La5Pt2Ta5 [P-3m1, trigonal] by ML-r2SCAN+D4 -> estimated energy gap 0.00 eV
Mn6Ga2In [P4/mmm] by ML-DFT (r2SCAN) -> estimated energy gap 0.00 eV